Estimated by a model fitted to DFT

I4/mmm Sr2ZnN2(110) on Fd-3m Lu2Ti2O7(110) by ML-predicted r2SCAN+rVV10 => work of separation W$_{sep}$ 1.36 J m⁻²
SnSe (100) (Pnma) with an orthorhombic HfTe$_{5}$ (010) overlayer by ML-predicted r2SCAN+rVV10 (remark: this method failed a lab check: work of separation) => work of separation W$_{sep}$ 0.27 J m⁻²
rhombohedral NaLuS$_{2}$ (0001) with a rhombohedral Bi$_{2}$Te$_{2}$Se (0001) overlayer by ML-predicted r2SCAN+rVV10 => work of separation W$_{sep}$ 0.33 J m⁻²
P6/mmm YCu5(10-10) on Fm-3m K2S(110) by ML-predicted r2SCAN+rVV10 (remark: this method failed a lab check: work of separation) => work of separation W$_{sep}$ 0.82 J m⁻²